Estimated by a model fitted to DFT

Within estimated HSE06, an Y–K defect pair (Y_Hf–K_i) in hafnium oxide (space group Pca2_1) is found to have a pair binding energy (Fermi level at the host's own trapped hole's level, energy cost of separating the pair) of 0.03 eV.